Calculated results with some random noise added

{"compound": "wurtzite ZnO", "system": "first-neighbour pair formed by Sn on the Zn sublattice and Cu occupying one Zn site", "method": "approximate HSE06", "binding energy for all-neutral constituents [eV]": 0.83}
{"compound": "wurtzite GaN", "system": "single F interstitial next to a single Zn atom replacing Ga", "method": "approximate HSE06", "remark": "Zn_Ga–F_i can rearrange into a lower defect", "ε(0/-1) referenced to the valence band edge [eV]": 1.38}
{"compound": "cubic Y2O3", "system": "N occupying one O site and N occupying one O site on neighbouring sites", "method": "approximate HSE06", "charge-neutral pair binding energy [eV]": 0.93}
{"compound": "hafnon (HfSiO4)", "system": "H at an interstitial site immediately neighbouring Si occupying one Hf site", "method": "approximate HSE06", "remark": "some electrons of Si_Hf–H_i(-3) may be the host's own", "binding energy (positive if they attract) (Si_Hf(-2) + H_i(-1) → Si_Hf–H_i(-3)) [eV]": 0.06}
{"compound": "2H-WS2", "space_group": "P63/mmc", "system": "nearest-neighbor pair of tantalum at a tungsten site and a chlorine atom occupying a sulfur site", "method": "approximate HSE06", "binding energy for all-neutral constituents [eV]": 1.97}
{"compound": "InGaZnO4", "space_group": "P2/m", "system": "interstitial H beside N substituting for O, an ordered alloy", "method": "approximate HSE06", "binding energy for all-neutral constituents [eV]": 2.25}
{"compound": "polar orthorhombic HfO2", "space_group": "Pca21", "system": "interstitial H next to interstitial O", "method": "approximate HSE06", "binding energy of the neutral pair [eV]": 3.42}
{"compound": "α-quartz SiO2", "space_group": "P3221", "system": "Zr substituting for Si and the Li_i defect side by side", "method": "approximate HSE06", "remark": "the host may rearrange around Zr_Si–Li_i(-1); the host may rearrange around Li_i(-1)", "defect-pair binding energy for Zr_Si(0) + Li_i(-1) → Zr_Si–Li_i(-1) [eV]": 0.88}
{"compound": "sphalerite ZnSe", "system": "nearest-neighbour configuration of In substituting for Zn and Cl substituting for Se", "method": "approximate HSE06", "complex binding energy, Cl_Se(+1) + In_Zn(+1) + 2 e⁻ → Cl_Se–In_Zn(0) [eV]": 1.1}
{"compound": "bulk hexagonal BN", "system": "Si_B-Si_B complex", "method": "approximate HSE06", "+2/+1 level relative to the VBM [eV]": 2.6}
{"compound": "silicon", "system": "nearest-neighbor pair of a H_i interstitial and substitutional C on the Si sublattice", "method": "approximate HSE06", "binding energy (positive if they attract) (C_Si(0) + H_i(-1) → C_Si–H_i(-1)) [eV]": 0.72}
{"compound": "zinc-blende ZnS", "space_group": "F-43m", "system": "missing zinc atom beside aluminum replacing a zinc atom", "method": "approximate HSE06", "binding energy evaluated at mid-gap [eV]": 0.73}
{"compound": "C", "space_group": "Fd-3m", "system": "nearest-neighbour configuration of an extra H atom between lattice sites and N occupying one C site", "method": "approximate HSE06", "neutral complex dissociation energy [eV]": 4.04}
{"compound": "anatase TiO2", "system": "first-neighbour pair formed by H at an interstitial site and a vacant O site", "method": "approximate HSE06", "remark": "the atom fills the vacancy", "binding energy (positive if they attract) (between neutral defects) [eV]": 0.62}
{"compound": "HfZrO4", "system": "interstitial Au atom with charge +3, ordered ferroelectric", "method": "approximate HSE06", "remark": "r2SCAN's barrier changed by +0.33 eV from the smaller supercell to the larger, so it may not be converged in the cell's size", "migration barrier (along [1 0 0]) [eV]": 2.11}
{"compound": "4H-SiC", "space_group": "P63mc", "system": "1NN complex of the B-on-C substitution with Ga occupying one Si site", "method": "approximate HSE06", "-1/-2 thermodynamic level (from VBM) [eV]": 1.96}
{"compound": "InGaAs2", "system": "Cr atom at an interstitial site with charge +1, ordered zinc-blende, unpaired electrons: 5", "method": "approximate HSE06", "long-range migration barrier (within the (0 0 1) plane) [eV]": 0.54}
{"compound": "Ge-I", "system": "complex of Ga substituting for Ge and a Ga atom occupying a Ge site", "method": "approximate HSE06", "remark": "Ga_Ge–Ga_Ge(0) may not be converged", "reaction energy gain for Ga_Ge(-1) + Ga_Ge(-1) + 2 h⁺ → Ga_Ge–Ga_Ge(0) [eV]": 0.12}
{"compound": "α-Al2O3", "space_group": "R-3c", "system": "F_O-Y_Al complex", "method": "approximate HSE06", "remark": "some electrons of F_O–Y_Al(-2) may be the host's own", "binding energy (positive if they attract) (Fermi level at the conduction band's bottom) [eV]": 1.85}
{"compound": "monoclinic ZrO2", "system": "Sb(i) in the +5 charge state", "method": "approximate r2SCAN", "remark": "r2SCAN's barrier changed by -0.31 eV from the smaller supercell to the larger, so it may not be converged in the cell's size", "energy barrier for diffusion (excluding formation) (along [1 0 1]) [eV]": 2.29}
{"compound": "hexagonal La2O3", "system": "substitutional N on the O sublattice paired with Si in place of one La atom", "method": "approximate HSE06", "charge transition level (+2/0) below the conduction band minimum [eV]": 3.53}
{"compound": "β-Ga2O3", "space_group": "C2/m", "system": "Be at a Ga site paired with In replacing a Ga atom", "method": "approximate HSE06", "binding energy, neutral complex from neutral partners [eV]": 0.27}
{"compound": "rhombohedral LaAlO3", "system": "H interstitial next to an extra, interstitial H atom", "method": "approximate HSE06", "equilibrium binding energy at the conduction band's bottom [eV]": 0.16}
{"compound": "fluorite CaF2", "system": "Ca-site Sn with an adjacent Ca vacancy with charge 0", "method": "approximate r2SCAN", "migration barrier (in all three dimensions) [eV]": 1.42}
{"compound": "wurtzite AlN", "system": "Y replacing an Al atom", "method": "approximate HSE06", "+1/0 charge-state transition energy above the VBM [eV]": -0.25}
{"compound": "α-quartz GeO2", "system": "vacant O site next to a V_O vacancy", "method": "approximate HSE06", "defect-pair binding energy for v_O(0) + v_O(0) → v_O–v_O(0) [eV]": 0.11}
{"compound": "zinc-blende SiGe", "system": "Sb at a site normally held by Si adjacent to Sb on the Si sublattice, an ordered alloy", "method": "approximate HSE06", "binding energy of the +2 complex [eV]": -0.3}